Properties predicted by machine learning for real and hypothetical materials:

InTiSbO<sub>6</sub> (P312, no. 149), vacant O site (VO) | ML-DD-RSH-CAM (remark: further charges may be stable) | transition level above valence band (+1/0): 3.68 eV
KY2AuO5 (P4/mbm), Sm on Au's site | ML-r2SCAN with HSE06 band edges (remark: further charges may be stable; 4f levels left out) | transition level above valence band (+1/0): 0.80 eV
Lu<sub>2</sub>WO<sub>6</sub> (P2<sub>1</sub>2<sub>1</sub>2<sub>1</sub>, no. 19), H interstitial defect (H<sub>i</sub>) | ML-HSE06 hybrid DFT (remark: further charges may be stable) | transition level above valence band (+1/0): 3.94 eV
SiC (R3m, no. 160), N replacing C (NC) | ML-r2SCAN with HSE06 band edges (remark: further charges may be stable) | transition level above valence band (+1/0): 2.75 eV
Sr<sub>3</sub>As<sub>4</sub> (Fdd2, no. 43), N replacing As (NAs) | ML-r2SCAN+rVV10 with HSE06 band edges (remark: further charges may be stable) | transition level above valence band (+1/0): 0.30 eV
LiGeTaO<sub>5</sub> (C2/c, no. 15), N replacing O (NO) | ML-r2SCAN with HSE06 band edges (remark: further charges may be stable) | transition level above valence band (+1/0): 1.77 eV
KBa<sub>2</sub>LiTe<sub>2</sub>S<sub>3</sub> (P-1, no. 2), vacant K site (VK) | ML-r2SCAN with HSE06 band edges (remark: further charges may be stable) | transition level above valence band (+1/0): 0.22 eV
GaNbO<sub>4</sub> (C2/m, no. 12), H interstitial defect (H<sub>i</sub>) | ML-r2SCAN with HSE06 band edges (remark: further charges may be stable) | transition level above valence band (+1/0): 4.10 eV
Ca<sub>2</sub>As<sub>2</sub>O<sub>7</sub> (C2/m, no. 12), Na replacing O (NaO) | ML-r2SCAN with HSE06 band edges (remark: further charges may be stable) | transition level above valence band (+1/0): 3.65 eV
As<sub>2</sub>Te<sub>3</sub> (C2/m, no. 12), Te antisite on the As site (TeAs) | ML-DD-RSH-CAM (remark: further charges may be stable) | transition level above valence band (+1/0): 0.59 eV
MgLa<sub>2</sub>F<sub>8</sub> (C2/m, no. 12), vacant F site (VF) | ML-HSE06 hybrid DFT (remark: further charges may be stable) | transition level above valence band (+1/0): 7.37 eV
ZrGeO<sub>4</sub> (I4<sub>1</sub>/amd, no. 141), N replacing O (NO) | ML-r2SCAN meta-GGA (remark: further charges may be stable) | transition level above valence band (+1/0): 1.42 eV
TiS3 (P21/m), P on S's site | ML-r2SCAN+rVV10 with HSE06 band edges (remark: further charges may be stable) | transition level above valence band (+1/0): 0.30 eV
B<sub>2</sub>TiO<sub>5</sub> (Pnma, no. 62), Ti antisite on the B site (TiB) | ML-HSE06 hybrid DFT (remark: further charges may be stable) | transition level above valence band (+1/0): 3.64 eV
Cs<sub>2</sub>SrCr<sub>2</sub>O<sub>8</sub> (R-3m, no. 166), vacant O site (VO) | ML-DD-RSH-CAM (remark: further charges may be stable) | transition level above valence band (+1/0): 4.87 eV
Al<sub>5</sub>Ga<sub>12</sub>AgSe<sub>10</sub> (R3, no. 146), vacant Se site (VSe) | ML-r2SCAN+rVV10 with HSE06 band edges (remark: further charges may be stable) | transition level above valence band (+1/0): 0.36 eV
Ag<sub>2</sub>Ti<sub>4</sub>O<sub>9</sub> (C2/m, no. 12), Cd replacing Ag (CdAg) | ML-r2SCAN with HSE06 band edges (remark: further charges may be stable) | transition level above valence band (+1/0): 2.72 eV
K<sub>2</sub>MgSnSe<sub>2</sub>S<sub>2</sub> (R3, no. 146), vacant Sn site (VSn) | ML-HSE06 hybrid DFT (remark: further charges may be stable) | transition level above valence band (+1/0): 1.29 eV
RuSbTe (P21/c), I on Te's site | ML-r2SCAN with HSE06 band edges (remark: further charges may be stable) | transition level above valence band (+1/0): 0.83 eV
pyrite-type RuTe<sub>2</sub>, vacant Te site (VTe) | ML-DD-RSH-CAM (remark: further charges may be stable) | transition level above valence band (+1/0): 0.60 eV
MgCd7O8 (P3m1), S on O's site | ML-HSE06 hybrid DFT (remark: further charges may be stable) | transition level above valence band (+1/0): 0.29 eV
ScTaO<sub>4</sub> (P2/c, no. 13), Mo replacing Ta (MoTa) | ML-DD-RSH-CAM (remark: further charges may be stable) | transition level above valence band (+1/0): 3.77 eV
RbPdH (Cmcm, no. 63), Rb self-interstitial (Rb<sub>i</sub>) | ML-HSE06 hybrid DFT (remark: further charges may be stable) | transition level above valence band (+1/0): 1.91 eV
Se (R-3), interstitial Li | ML-HSE06 hybrid DFT (remark: further charges may be stable) | transition level above valence band (+1/0): 1.47 eV